Estimates, from a fitted model

# ML-estimated modulus of rigidity [GPa]; ML-estimated melting point [kelvins]
BaCuSb = 31.4 1342
Mg<sub>0.41</sub>Ni<sub>0.59</sub>S = 42.0 1438
HoMg<sub>6</sub>Sn<sub>6</sub> (P6/mmm) = 26.2 1006
Nb<sub>7.5</sub>Fe<sub>5.5</sub> (R-3m) = 79 1722
Ag<sub>7</sub>F<sub>19</sub>Ru<sub>3</sub> = 11.8 810
Ho<sub>3</sub>Ni<sub>3</sub>Si<sub>5</sub> = 71 1770
FeLaLu = 17.0 1067
Zr3Si0.67Ge0.33C2 = 119 2691
GePrY = 37.9 1958
Co<sub>6</sub>NbSi<sub>5</sub> = 113 1786
CGeMn<sub>2</sub> = 76 1422
SeZn<sub>4</sub> = 27.6 867
AlCNi2 (P63/mmc) = 75 1516
F<sub>6</sub>FeRb<sub>3</sub> = 15.2 1033
SnTe<sub>2</sub> = 14.3 842
Bi<sub>2</sub>Zn<sub>3</sub> (P-3m1) = 14.2 719